Throughout this document, values are a machine-learned model's estimates of what the named functional would produce, not calculations or measurements. Some random noise has been added.

Based on ML-predicted r2SCAN, the dopant segregation energy (positive if the dopant prefers the semiconductor interior to every interface site) for ZrSi2 on Si(110) with In at a site normally held by Si at the interface (remark: an idealized interface) is estimated at -1.79 eV.
For the Mo(110)/rhombohedral perovskite-type LaAlO3(10-10) interface after the addition of Cl at 8.6 atoms per nm² (remark: not checked against measurements), the ML-predicted r2SCAN work of separation is about 0.1 J/m2.
Method: ML-predicted HSE06; property: neutral-state binding energy; structure: a single N interstitial next to Ta substituting for Ga in wurtzite GaN; value: 3.01 eV.
Based on ML-predicted r2SCAN, the dopant segregation energy (best interface site relative to the semiconductor interior, negative if the interface is preferred) for an interface between amorphous AlO1.29N0.14 and Si(001) containing S at a site normally held by Si (remark: an idealized interface; a learned potential made the glass) is estimated at -0.18 eV.
If ML-predicted r2SCAN is used for the W_i defect at the interface that SiGe(110) forms with NiGa (remark: an idealized interface), the resulting segregation energy per dopant atom is about -2.8 eV.
The entry for a single Bi atom replacing S adjacent to a single Br atom replacing S in monolayer WS2 records the ML-predicted HSE06 pair binding energy (neutral charge states, negative if unbound) as 1.5 eV.
Going by ML-predicted HSE06, the binding energy (energy released when two neutral defects form a neutral pair) for substitutional Ru on the W site paired with C occupying one W site at nearest-neighbour distance in monolayer WS2 should be 1.34 eV.
The table lists the ML-predicted HSE06 defect-pair binding energy for a vacant Si site and one As atom in place of a host Si atom on neighbouring sites in SiGe, ordered as zinc blende (the real alloy is random) (remark: all defects neutral) as about 1.2 eV.
Result for substitutional Au on the Ge site paired with a single Na interstitial at nearest-neighbour distance in Ge (Fd-3m), ML-predicted HSE06 level, association energy (energy released on pairing, with all species neutral): 1.16 eV.
In ML-predicted HSE06, the neutral complex binding energy associated with H substituting for Ge and one Li atom in place of a host Si atom on neighbouring sites in SiGe (F-43m) is about 2.0 eV.
For a system consisting of one C atom in place of a host Si atom at the plane of contact between amorphous Ga2O3 and Si3Ge(001) (remark: an idealized interface; a learned potential made the glass), the ML-predicted r2SCAN interface segregation energy (lowest-energy interface site minus semiconductor bulk site) is -0.8 eV.
For the Ru interstitial next to Re substituting for Si in SiGe (F-43m), ML-predicted HSE06 gives the pair binding strength (energy by which the neutral pair lies below its separate neutral constituents) as 2.0 eV.
At the ML-predicted r2SCAN level, the work of separation for the TiN(001)-on-rutile-type OsO2(110) interface carrying a sheet density of 7.5e14 Cl atoms per cm² (remark: not checked against measurements) is 0.5 J/m².
In ML-predicted HSE06, the binding energy (separated minus paired, all defects neutral) associated with Te at a site normally held by O and Bi occupying one Si site side by side in α-quartz SiO2 is 1.5 eV.
Based on ML-predicted HSE06, the pair binding strength (energy by which the neutral pair lies below its separate neutral constituents) for substitutional Se on the N site in the first coordination shell of the Co-on-Ga substitution in wurtzite GaN is estimated at 2.0 eV.
As for the nearest-neighbour configuration of a single O vacancy and the Ti interstitial in orthorhombic Si2N2O (remark: all defects neutral), the defect-pair binding energy with ML-predicted HSE06 comes out at 3.03 eV.
Method: ML-predicted r2SCAN+rVV10; property: relaxed adhesion energy (work per area to split the interface, minimized over which surface keeps the impurity); structure: the Rh(001)-on-delafossite-type PdCoO2(01-12) interface carrying C at a dose of 4.6e14 cm^-2 (remark: this method has passed no lab check, and failed one on pairs that react); value: 2.0 J/m².
